Learned estimates of DFT results (not calculations):

ML-r2SCAN+rVV10 run on Rb3NbSeS3 (R3m) finished: effective mass (holes) = 2.84 m₀
ML-r²SCAN run on AcAlSO₆ (P312) finished: electron effective mass m* = 0.61 m₀
an ML model of a learned potential run on amorphous As42Se58 finished: mass per unit volume = 4.24 g/cm^3
ML-r²SCAN run on ScMnS₂ (P6₃/mmc) finished: effective mass (holes) = 1.11 m₀
ML-r²SCAN run on crystalline Hf3RuC4 on amorphous Al2O3 (remark: a learned potential made the glass) finished: work of adhesion Wad for rigid separation = 1.49 J/m^2
ML-r2SCAN+rVV10 run on monoclinic BiVO₄(010)/tetragonal HfSiS(001) interface (remark: this method failed a lab check) finished: work of separation (WoS) = 0.59 J/m^2
ML-HSE06 + SOC run on junction between InAs₁₋ₓPₓ (x = 0.0625) and InₓAl₁₋ₓAs (x = 0.8125), coherently strained to (110)-oriented Zn₀.₀₆₂₅Cd₀.₉₃₇₅Se (remark: this method failed a lab check) finished: valence band offset ΔEv (positive if lower in In₀.₈₁₂₅Al₀.₁₈₇₅As) = 0.05 eV
ML-r2SCAN+rVV10 run on anti-ThCr2Si2-type La₂BiO₂(101)/chalcopyrite CaGeN₂(001) interface (remark: this method failed a lab check) finished: work of separation (WoS) = 1.60 J/m^2
ML-r2SCAN+rVV10 run on Mg₄Zr₂SiSn₂Au (P-42m) finished: formation energy = -0.40 eV/atom
ML-r2SCAN with HSE06 band edges run on HfB2 on F-terminated diamond(001) (remark: this method failed a lab check) finished: n-type barrier height = 1.02 eV
ML-r2SCAN+rVV10 run on bilayer Sr2FeO2Br2 (remark: this method failed a lab check) finished: reversible work of separation per unit interface area = 0.322 J/m^2
ML-r²SCAN run on Ga in Pd at 450 K finished: grain-boundary segregation free energy ΔG_seg = -0.26 eV
ML-r²SCAN run on amorphous Ge77Bi10Si9Mo4 oxide (remark: a learned potential made the glass) finished: ε(0) = 6.63
ML-r²SCAN run on TiPt₃/BeTe(001) stack finished: interface energy = 0.97 J/m^2
ML-r²SCAN run on Sn₂Bi (P6₃/mmc) finished: formation energy = 0.13 eV/atom
ML-r2SCAN+U run on C8H8N2Rb2O14U (P-1) finished: electron effective mass m* = 36 m₀